At the ML-r²SCAN+rVV10 and r²SCAN level, tetragonal ZnHgTe<sub>2</sub> (space group #115) shows a max. thickness-shear k² of 0.2 %. According to ML-r2SCAN, tetragonal Zr<sub>2</sub>Pt<sub>2</sub>GaBi (space group #122) has a max. thickness-shear k² of 0.1 %.